Calculated results with some random noise added

| formula | symmetry | case | theory | remark | result |
|---|---|---|---|---|---|
| zinc blende GaAs | - | interstitial boron diffusion, singly positive | approximate DFT (r2SCAN) | - | E_mig for 3D diffusion 1.3 eV |
| tetragonal SnO | - | interstitial silicon diffusion, net charge 0 | approximate hybrid DFT (HSE06) | In r2SCAN a form with the displaced host atom further from the guest, or the host further rearranged, lies up to 0.2 eV below the lowest compact form; In r2SCAN, at the lowest form, the triplet lies only +0.07 eV from the closed shell before it relaxes, and no path was calculated in it | migration barrier in the (0 0 1) plane 1.89 eV |
| ordered crystalline InGaZnO4 | - | interstitial tungsten diffusion, net charge +6 | approximate DFT (r2SCAN) | In r2SCAN a form with the displaced host atom further from the guest, or the host further rearranged, lies up to 2.0 eV below the lowest compact form | migration energy along [0 1 0] 1.26 eV |
| rutile TiO2 | - | migration of the N_{O}–V_{O} pair, singly positive | approximate hybrid DFT (HSE06) | The test that the top is a first-order saddle didn't settle | E_mig for 3D diffusion 1.88 eV |
| monoclinic ZrO2 | - | interstitial zinc diffusion, net charge 0 | approximate hybrid DFT (HSE06) | - | migration energy barrier E_mig (for transport at least along [0 1 0]) 2.55 eV |
| ZnSe | F-43m | Be migration by the interstitial mechanism, zinc-blende, charge +2 | approximate DFT (r2SCAN) | - | E_mig for 3D diffusion 0.86 eV |
| diamond-cubic Ge | - | migration of the Sb_{Ge}–V_{Ge} pair, doubly negative, unpaired electrons: 1 | approximate hybrid DFT (HSE06) | At the lowest form or the saddle a carrier is only weakly bound, and spreads over much of the supercell; The program warned of excitonic_instability at the lowest form or on the highest hop, so an electronic state may not be the lowest | E_mig for 3D diffusion 0.8 eV |
| bulk 2H-MoS2 | - | interstitial fluorine diffusion, singly negative | approximate DFT (r2SCAN) | r2SCAN's barrier changed by -0.11 eV from the smaller supercell to the larger, so it may not be converged in the cell's size | migration barrier in the (0 0 1) plane 1.35 eV |
| tetragonal SrTiO3 | - | interstitial argon diffusion, net charge 0 | approximate DFT (r2SCAN) | - | migration barrier in the (1 -1 0) plane 0.99 eV |
| diamond-cubic Si | - | migration of the O_{Si}–V_{Si} pair, singly negative, unpaired electrons: 1 | approximate DFT (r2SCAN) | The program warned of excitonic_instability at the lowest form or on the highest hop, so an electronic state may not be the lowest; In HSE06 the form with 3 unpaired electrons is 0.09 eV lower, and its own barrier is 2.28 eV | E_mig for 3D diffusion 1.9 eV |
| orthorhombic YF3 | - | interstitial ruthenium diffusion, singly positive, unpaired electrons: 1 | approximate DFT (r2SCAN) | - | migration energy along [0 1 0] 1.54 eV |
| zinc blende BAs | - | interstitial calcium diffusion, doubly positive | approximate DFT (r2SCAN) | - | E_mig for 3D diffusion 2.77 eV |
| β-Si3N4 | - | interstitial carbon diffusion, doubly negative | approximate DFT (r2SCAN) | - | migration energy along [0 0 1] 1.57 eV |
| polar orthorhombic HfO2 | - | interstitial silicon diffusion, net charge +4 | approximate hybrid DFT (HSE06) | - | migration energy along [0 0 1] 2.05 eV |
| GeO2 | P3121 | Zr migration by the interstitial mechanism, α-quartz, charge +4 | approximate hybrid DFT (HSE06) | - | migration energy along [0 0 1] 1.49 eV |
| Ir | Fm-3m | Co migration by the vacancy mechanism, fcc, on Ir's site, paired with a vacancy of Ir | approximate DFT (r2SCAN) | - | E_mig for 3D diffusion 2.52 eV |
| β-Ga2O3 | - | interstitial molybdenum diffusion, doubly positive, unpaired electrons: 2 | approximate hybrid DFT (HSE06) | In r2SCAN a form with the displaced host atom further from the guest, or the host further rearranged, lies up to 0.3 eV below the lowest compact form | migration energy along [0 1 0] 1.6 eV |
| rhombohedral YOF | - | interstitial bromine diffusion, singly positive | approximate DFT (r2SCAN) | - | E_mig for 3D diffusion 1.34 eV |